formula & space group & case & method & remark & result \\
\hline
MgPd12Pt3 & P2/m & - & ML-r2SCAN meta-GGA & - & formation energy from the elements -0.13 eV atom⁻¹ \\
triclinic SrZrIn2Ru2O11 & P-1 & - & ML-HSE06 hybrid DFT & - & predicted Eg 2.28 eV \\
orthorhombic Ni5Au6Zn & Cmmm & - & ML-r2SCAN meta-GGA & - & plasma frequency 4.70 eV \\
trigonal LiZnPd3O8 & P312 & - & ML-r2SCAN meta-GGA & - & formation energy from the elements -0.81 eV atom⁻¹ \\
amorphous SiO2/HfO2 with an oxide layer of 50% Cs and 50% Li & - & - & ML-r2SCAN meta-GGA & a learned potential made the glass; this method failed a lab check; the HfO2 is largely crystalline & Vth shift -1.761 V \\
orthorhombic Li2GeTeS2 & Imm2 & neutral lithium vacancy defect (VLi), Li-rich limit & ML-r2SCAN+rVV10 & - & ΔEf 3.23 eV \\
cubic Ti2CrNi & Fm-3m & - & ML-r2SCAN meta-GGA & - & formation energy from the elements -0.15 eV atom⁻¹ \\
monoclinic zinc metavanadate & C2/m & - & ML-HSE06 hybrid DFT & - & predicted Eg 3.79 eV \\
In0.25Ga0.75As0.1875P0.8125/In0.5Al0.5As0.5P0.5 heterojunction, strained to In0.5Al0.5As (001) & - & - & ML-HSE06 + SOC & this method failed a lab check & conduction band offset of In0.5Al0.5As0.5P0.5 with respect to In0.25Ga0.75As0.1875P0.8125 0.28 eV \\
rhombohedral Ac6WO12 & R-3 & (0001) face, from the bulk band edges & ML-HSE06 hybrid DFT & - & valence band maximum below the vacuum level 6.00 eV \\
cubic TaNb6Sb & Pm-3 & (201) face & ML-r2SCAN meta-GGA & - & workfunction 4.02 eV \\
Ca3CuPd3Au4 & R-3 & - & ML-r2SCAN meta-GGA & - & formation energy from the elements -0.61 eV atom⁻¹ \\
orthorhombic Zr2PdSr & Amm2 & - & ML-r2SCAN meta-GGA & - & modulus of elasticity in shear 24.0 GPa \\
CaZn3 & R-3m & (0001) surface & ML-r2SCAN meta-GGA & - & adsorption energy E_ads of H at the r2SCAN level -0.27 eV \\
orthorhombic Th3As4 & Pnma & - & ML-r2SCAN+rVV10 & - & predicted Eg 0.14 eV \\
Pm-3m Ca3BiN(110) on P21/m V2O5(001) & - & - & ML-r2SCAN+rVV10 & this method failed a lab check & work of separation 1.88 J/m2 \\
amorphous Y48Si42Ta10 oxynitride with 34% N & - & - & an ML model of a learned potential & - & density (d) 4.74 g/cm³ \\
orthorhombic SrAg2ZnGa & Imm2 & interchange of one Sr atom and one Ag atom, charge: 0 & ML-r2SCAN meta-GGA & - & swap energy ΔE_swap for two nearby atoms 1.73 eV \\
orthorhombic CaSnO3(001)/MgGeP2(100) & - & - & ML-r2SCAN+rVV10 & this method failed a lab check & work of separation 1.63 J/m2 \\
triclinic Li2Gd2Hf4NiO14 & P-1 & neutral oxygen vacancy defect (VO), O-rich limit & ML-r2SCAN meta-GGA & - & ΔEf 1.85 eV \\
amorphous Bi0.84Ge0.16O1.58 & - & - & ML-r2SCAN meta-GGA & a learned potential made the glass & dielectric constant κ (static) 23.9 \\
Ca4Sb2O(001)/SnF3(100) heterojunction, fit 2 & - & - & ML-r2SCAN+rVV10 with HSE06 band edges & - & valence band offset of Ca4Sb2O with respect to SnF3 3.33 eV \\
amorphous La71Sr29 oxide & - & - & ML-r2SCAN+rVV10 & a learned potential made the glass & mass per unit volume 5.63 g/cm³ \\
trigonal Nb3Mn8Al & P3m1 & - & ML-r2SCAN meta-GGA & - & plasma frequency 1.28 eV \\
amorphous 74.2GeO₂–25.8Sc₂O₃ (mol%) & - & - & ML-r2SCAN meta-GGA & a learned potential made the glass & energy of formation -2.65 eV atom⁻¹ \\
Fm-3m ZrN(100) on Fm-3m Li3Sb(110), fit 2 & - & - & ML-r2SCAN+rVV10 with HSE06 band edges & this method failed a lab check & Schottky barrier to the conduction band 0.36 eV \\
tetragonal Rh4VAl2 & I4/mmm & (107) face & ML-r2SCAN meta-GGA & - & workfunction 4.74 eV \\
monoclinic KLa2Sc3S8 & C2/m & - & ML-r2SCAN+rVV10 & - & average electron effective mass 0.86 m_0 \\
orthorhombic Y2GaRh3 & Pmm2 & - & ML-r2SCAN meta-GGA & - & predicted Eg 0.00 eV \\
Y2(CN2)3 & R-3c & H on Y's site & ML-r2SCAN with HSE06 band edges & further charges may be stable & donor level (+/0) above Ev 1.23 eV \\
As0.8Lu0.2O2.3 on a GaSb substrate & - & - & ML-r2SCAN with hybrid band edges & a learned potential made the glass; this method failed a lab check & ΔEc (As0.8Lu0.2O2.3 minus GaSb) 1.32 eV \\
cubic Nd4SbAs3 & P-43m & - & ML-r2SCAN+rVV10 & - & average linear thermal expansivity at room temperature 9.5 ppm/K \\